Estimates, from a fitted model

ML-estimated Poisson's ratio:
CrAu: 0.31
HoPr2Si2 (I4/mmm): 0.24
Y0.6Dy0.4Fe2Si2: 0.26
Si7Ti3: 0.18
PbSbTe3: 0.28